Estimated by a model fitted to DFT

{"compound": "Ru(0001) on a Fe4N(110) substrate", "method": "ML-predicted r2SCAN+rVV10", "interface separation energy [J m⁻²]": 4.7}
{"compound": "Mo2N(101) on an Ag3Sn(001) substrate", "method": "ML-predicted r2SCAN+rVV10", "interface separation energy [J m⁻²]": 3.2}
{"compound": "Pm-3m PdCu3(111) on P63/mmc AlTi4N3(0001)", "method": "ML-predicted r2SCAN+rVV10", "interface separation energy [J m⁻²]": 4.5}
{"compound": "MoP(0001) on a Nb3Pt(100) substrate", "method": "ML-predicted r2SCAN+rVV10", "interface separation energy [J m⁻²]": 5}
{"compound": "InAs(110) on a Bi2Sn2O7(110) substrate", "method": "ML-predicted r2SCAN+rVV10", "interface separation energy [J m⁻²]": 0.6}
{"compound": "Pt(111) on an InF3(0001) substrate", "method": "ML-predicted r2SCAN+rVV10", "remark": "this method failed a lab check: work of separation", "interface separation energy [J m⁻²]": 0.7}
{"compound": "Ti(0001) on Sb2O3(100)", "method": "ML-predicted r2SCAN+rVV10", "remark": "this method failed a lab check: a work of adhesion's change between two substrates", "work of interfacial separation per unit area [J m⁻²]": 3.8}
{"compound": "ZnSnAs2(110) on a SrNiF6(10-10) substrate", "method": "ML-predicted r2SCAN+rVV10", "interface separation energy [J m⁻²]": 1.1}
{"compound": "PbSe(100) on a Sb2Te3(0001) substrate", "method": "ML-predicted r2SCAN+rVV10", "interface separation energy [J m⁻²]": 0.3}
{"compound": "CsO(010) on a tetragonal PbTiO3(100) substrate", "method": "ML-predicted r2SCAN+rVV10", "interface separation energy [J m⁻²]": 1.4}
{"compound": "Ir(111) on a Pm(0001) substrate", "method": "ML-predicted r2SCAN+rVV10", "interface separation energy [J m⁻²]": 4.4}
{"compound": "MnAl(001) on a GdScO3(110) substrate", "method": "ML-predicted r2SCAN+rVV10", "remark": "this method failed a lab check: work of separation", "interface separation energy [J m⁻²]": 1.6}
{"compound": "CuInTe2(103) on a LiF(100) substrate", "method": "ML-predicted r2SCAN+rVV10", "interface separation energy [J m⁻²]": 0.1}
{"compound": "F-43m InP(100) on F-43m BN(100)", "method": "ML-predicted r2SCAN+rVV10", "interface separation energy [J m⁻²]": 2.2}
{"compound": "tetragonal MoO2(101) on a K3P(10-10) substrate", "method": "ML-predicted r2SCAN+rVV10", "remark": "this method failed a lab check: work of separation", "interface separation energy [J m⁻²]": 1}
{"compound": "TaMoN(001) on a Pd7Se2(001) substrate", "method": "ML-predicted r2SCAN+rVV10", "interface separation energy [J m⁻²]": 1.8}
{"compound": "PrB6(111) on a Cu2O(111) substrate", "method": "ML-predicted r2SCAN+rVV10", "remark": "this method failed a lab check: work of separation", "interface separation energy [J m⁻²]": 2}
{"compound": "WS2(0001) on a TeO3(0001) substrate", "method": "ML-predicted r2SCAN+rVV10", "interface separation energy [J m⁻²]": 0.8}
{"compound": "Sr(111) on β-gallia-type Ga2O3(100)", "method": "ML-predicted r2SCAN+rVV10", "remark": "this method failed a lab check: a work of adhesion's change between two substrates", "work of interfacial separation per unit area [J m⁻²]": 1.4}
{"compound": "Zn(0001) on a GaSe(0001) (P6_3/mmc) substrate", "method": "ML-predicted r2SCAN+rVV10", "remark": "this method failed a lab check: work of separation", "interface separation energy [J m⁻²]": 0.4}
{"compound": "Bi(0001) on 4H-type SiC(10−10)", "method": "ML-predicted r2SCAN+rVV10", "remark": "this method failed its lab check", "work of interfacial separation per unit area [J m⁻²]": 1.2}
{"compound": "Fd-3m La2Hf2O7(110) on F-43m AlSb(110)", "method": "ML-predicted r2SCAN+rVV10", "interface separation energy [J m⁻²]": 0.7}
{"compound": "YMg(100) on a LaCu2(10-11) substrate", "method": "ML-predicted r2SCAN+rVV10", "interface separation energy [J m⁻²]": 2}
{"compound": "Ir3Si(001) on a PrMg(100) substrate", "method": "ML-predicted r2SCAN+rVV10", "interface separation energy [J m⁻²]": 4.3}